Surrogate-model predictions

Crystal & Symmetry & System & Method & Binding energy (positive if they attract) (Cl_Si(+2) + v_Si(0) → Cl_Si–v_Si(+2)) [eV] \\
\hline
3C-SiC & F-43m & single Cl atom replacing Si immediately neighbouring the V_Si defect & surrogate HSE06 & 1.94 \\